Machine-learning estimates, not calculations

| Crystal | Case | Functional | Remark | E(+1/0) - E_VBM [eV] |
|---|---|---|---|---|
| monoclinic hafnium dioxide | complex formed by Nb incorporated on the Hf sublattice and Na incorporated on the Hf sublattice | surrogate hybrid DFT (HSE06) | shallow levels aren't counted | 0.66 |